Task: estimate the ML-r2SCAN with HSE06 band edges result for Mg on the Cu site (MgCu) in rhombohedral CuSiO3 (copper metasilicate) (space group No. 148) (remark: further charges may be stable).
Answer: charge-state transition level (+1/0) referenced to the VBM 2.23 eV

Task: estimate the ML-DFT-HSE06 result for a (100) slab of monoclinic Nd3Si2Te8Br (space group No. 15) (from the bulk band edges) (remark: 4f levels left out).
Answer: VBM depth below vacuum 5.65 eV

Q: What does ML-r2SCAN+rVV10 give for amorphous Si66Li23Al11 oxide (remark: a learned potential made the glass)?
A: The Young's modulus (Y) is 69 GPa.

Q: What does ML-r2SCAN+rVV10 give for the (0001) surface of NaMgZnBeScSe5 (space group R3m) (from the bulk band edges)?
A: The VBM depth below vacuum is 2.96 eV.

Task: estimate the ML-DFT-r2SCAN result for La6Rh13Mg4 (space group Im-3m).
Answer: intrinsic resistivity at 300 K 47 μΩ·cm

Task: estimate the ML-DFT-HSE06 result for a (010) slab of orthorhombic Cu2CdSiSeS3 (space group No. 31) (from the bulk band edges).
Answer: VBM depth below vacuum 5.75 eV

Q: What does ML-r2SCAN+rVV10 give for 1L-SnSe/ZrSiSe?
A: The ideal work of separation (unrelaxed) is 0.38 J/m^2.

Task: estimate the ML-r2SCAN+rVV10 with HSE06 band edges result for the YTaO4(001)/rhombohedral Al2O3(0001) heterojunction.
Answer: valence band lineup (film measured from the substrate) -0.73 eV

Q: What does ML-DFT-r2SCAN give for Mg5Rh2Pd (space group I4/mmm)?
A: The estimated bandgap energy is 0.00 eV.

Q: What does ML-r2SCAN+rVV10 give for bilayer MnBi2Se4 (remark: this method failed a lab check)?
A: The separation energy per unit area is 0.296 J/m^2.

Q: What does ML-DFT-r2SCAN give for a (111) slab of orthorhombic NaIO3 (sodium iodate) (space group No. 62)?
A: The VBM depth below vacuum is 6.44 eV.

Q: What does ML-DFT-r2SCAN give for PdCoO2 in contact with GaN(10-10)?
A: The interface energy E_int is -0.45 J/m^2.

Task: estimate the ML-r2SCAN+rVV10 result for a (010) slab of orthorhombic La2Si3 (space group No. 44).
Answer: E_surf 1.05 J/m^2

Q: What does ML-HSE06+SOC give for the In0.4375Al0.5625As0.625P0.375/Zn0.5625Cd0.4375S0.3125Se0.6875 heterojunction grown on InP(001) (remark: this method failed a lab check)?
A: The conduction band lineup (second layer measured from the first layer) is -0.51 eV.

Q: What does ML-r2SCAN+rVV10 give for monoclinic N10H8O6Zn (space group No. 15)?
A: The effective mass of electrons is 8.3 m_0.

Q: What does ML-DFT-r2SCAN give for the a-ZrO2/PtGa interface (remark: a learned potential made the glass; this method failed a lab check)?
A: The metal gate effective work function is 4.20 eV.

Q: What does ML-DFT-r2SCAN give for CaMo2O7 (space group Pa-3)?
A: The E_form is -2.45 eV per atom.

Task: estimate the ML-r2SCAN+rVV10 result for a (101) slab of orthorhombic MgWGe2 (space group No. 62).
Answer: work function Φ 4.01 eV

Task: estimate the ML-r2SCAN+rVV10 result for orthorhombic Hg4In3Sb4 (space group No. 71).
Answer: modulus of rigidity 9.8 GPa

Q: What does ML-r2SCAN with HSE06 band edges give for Os in contact with ZnO(000-1) (remark: this method failed a lab check)?
A: The n-type Schottky barrier height is 0.06 eV.

Q: What does ML-r2SCAN+rVV10 give for orthorhombic GeS (germanium monosulfide) (space group No. 62) (remark: without LO-TO splitting)?
A: The maximum zone-center phonon frequency (no LO-TO splitting) is 334 1/cm.

Task: estimate the ML-DFT-r2SCAN result for amorphous Si62Mg38 oxynitride with 12% N (remark: a learned potential made the glass).
Answer: estimated Eg (with band tails) 3.67 eV

Q: What does ML-r2SCAN+rVV10 give for Ce(001)/TaC(001) (rock salt structure) (remark: this method failed a lab check)?
A: The interface separation energy is 2.64 J/m^2.

Task: estimate the ML-DFT-r2SCAN result for tetragonal Pd5AlSe (space group No. 123).
Answer: estimated bandgap energy 0.00 eV

Q: What does ML-r2SCAN+rVV10 give for double-layer SrHBr (remark: this method failed a lab check)?
A: The separation energy per unit area is 0.320 J/m^2.

Task: estimate the ML-r2SCAN+rVV10 result for monoclinic Bi2PdHfSe6 (space group No. 14) (remark: without LO-TO splitting).
Answer: maximum zone-center phonon frequency (no LO-TO splitting) 235 1/cm

Q: What does ML-DFT-r2SCAN give for the a-SiO2/a-HfO2 heterostructure with a ternary oxide interlayer of 50 cation% La and 50 cation% Sn (remark: a learned potential made the glass; this method failed a lab check; the HfO2 is largely crystalline)?
A: The Vth change is -0.366 V.

Task: estimate the ML-DFT-r2SCAN result for monoclinic Cu5Si2S7 (space group No. 9).
Answer: E_form -0.52 eV per atom

Task: estimate the ML-DFT-r2SCAN result for KGa(SO4)2 (space group P-1).
Answer: E_form -1.77 eV per atom

Q: What does ML-r2SCAN+rVV10 give for Fm-3m Al(100) on C2/m Ni3Sn4(20-1), fit 2 (remark: this method failed a lab check)?
A: The work of separation per unit area is 2.26 J/m^2.

Q: What does ML-HSE06+SOC give for the In0.0625Al0.9375As0.8125P0.1875/AlxGa1−xAs (x = 0.3125) heterojunction grown on GaAs(001) (remark: this method failed a lab check)?
A: The conduction band lineup (second layer measured from the first layer) is 0.19 eV.

Task: estimate the ML-DFT-r2SCAN result for a neutral Sc vacancy defect (VSc) in orthorhombic ScHf (space group No. 63) (Sc-rich).
Answer: formation energy 2.37 eV